Machine-learning estimates for materials that may not exist (not simulated directly):

formula  symmetry  theory  shear elastic modulus [GPa]
Ba2SrCaSb2O  Immm  ML-r2SCAN+rVV10  28.6
Ti5RuRh4  P4/mmm  ML-r²SCAN  54
Ba3CdRu2O9  P-3m1  ML-r²SCAN  69
PdBiP  C2/m  ML-r²SCAN  24.4
Ti4TaN5  I4/mmm  ML-r²SCAN  193
Sr2NiBi6P2Ru3  Cmc21  ML-r²SCAN  32.6
Zn3MnO5  P63mc  ML-r²SCAN  53
C20H15NS  P21  ML-r2SCAN+rVV10  4.63
Au3GeBi  Imma  ML-r²SCAN  16.8
Hf8Ta4C4N7O  P-4m2  ML-r²SCAN  176
CaRhGe2  Cmcm  ML-r²SCAN  34.5
NbMnAl2  P4/mmm  ML-r²SCAN  80
La2Pd3Sn4Ge  P-4m2  ML-r²SCAN  23.7
Hf2Zn6Ag4Ge5Pt4  P-4m2  ML-r²SCAN  36.9
PrSbO4  I41/amd  ML-r²SCAN  37.2
BaSrMg2Zn2P4  P-3m1  ML-r2SCAN+rVV10  43.1
BaPdCu4  P-6m2  ML-r²SCAN  33.6
SrNiMnSi2  I-4m2  ML-r²SCAN  58
K2PtTe2  Immm  ML-r²SCAN  13.0
LiEu2Ge3  Pnnm  ML-r²SCAN  36.0
Cr16In5Co2Ag  Immm  ML-r2SCAN+rVV10  64
Ca4Ti2Ru3N9  P2/m  ML-r²SCAN  95
Br3Pd4P4  P42/n  ML-r²SCAN  17.4
Sr2Ca3La5N20  P4/mmm  ML-r2SCAN+rVV10  38.9